All values below are estimates from a machine-learned model of what the named method would give, not calculations or measurements. Some random noise has been added.

Question: For the nearest-neighbour pair of the Au_i defect and one Al atom in an interstitial position in germanium, what is the neutral complex binding energy in estimated HSE06? Answer: 1.54 eV.
Within estimated HSE06, the binding energy for Ru substituting for Ge with one Mn atom in an interstitial position as its nearest neighbour in SiGe, ordered as zinc blende (the real alloy is random) (remark: all defects neutral) comes to 1.53 eV.
Based on estimated HSE06, the total cluster binding energy for the AsSb2V complex in Si (Fd-3m) (remark: all defects neutral) is estimated at about 4.9 eV.
In estimated HSE06, the pair binding energy (energy of the isolated neutral defects minus that of the neutral pair) associated with an extra Na atom between lattice sites paired with Ag at an interstitial site at nearest-neighbour distance in Si (Fd-3m) is 0.81 eV.
For a cluster of two Ga and one As substituted next to a vacancy in Si (remark: all defects neutral), estimated HSE06 gives the total binding energy as about 4.6 eV.
